At the ML-r2SCAN meta-GGA level, CoNi2Si3 (space group Cmmm) shows a normalized volume derivative of the magnetic moment, (V/M)(dM/dV) of 2.4. At the ML-r2SCAN meta-GGA level, Ti4Nb4Ga10NiIr (space group P-4m2) shows a normalized volume derivative of the magnetic moment, (V/M)(dM/dV) of 5.1. According to ML-r2SCAN meta-GGA, V6MnAl (space group Pm-3) has a normalized volume derivative of the magnetic moment, (V/M)(dM/dV) of 3.7. At the ML-r2SCAN meta-GGA level, GaCrRhO6 (space group P42nm) shows a normalized volume derivative of the magnetic moment, (V/M)(dM/dV) of 1.5. At the ML-r2SCAN meta-GGA level, Lu2Ni3B13 (space group P1) shows a normalized volume derivative of the magnetic moment, (V/M)(dM/dV) of 3.6. At the ML-r2SCAN meta-GGA level, Ni3PtO (space group Pm-3m) shows a normalized volume derivative of the magnetic moment, (V/M)(dM/dV) of 1.9. According to ML-r2SCAN meta-GGA, Ag2FeRh2CuAl2 (space group P-4m2) has a normalized volume derivative of the magnetic moment, (V/M)(dM/dV) of 0.5. At the ML-r2SCAN meta-GGA level, Mg2Co2Ga (space group R3m) shows a normalized volume derivative of the magnetic moment, (V/M)(dM/dV) of 0.9. At the ML-r2SCAN meta-GGA level, GaIr2Zn2 (space group Cmmm) shows a normalized volume derivative of the magnetic moment, (V/M)(dM/dV) of 2.1. At the ML-r2SCAN meta-GGA level, Al3Ga8GeIr8 (space group Pnma) shows a normalized volume derivative of the magnetic moment, (V/M)(dM/dV) of 1.8. According to ML-r2SCAN+U, RbNiF3 (space group P-3) has a normalized volume derivative of the magnetic moment, (V/M)(dM/dV) of 0.0. According to ML-r2SCAN meta-GGA, Ca3V4GaBiO14 (space group P1) has a normalized volume derivative of the magnetic moment, (V/M)(dM/dV) of 0.3.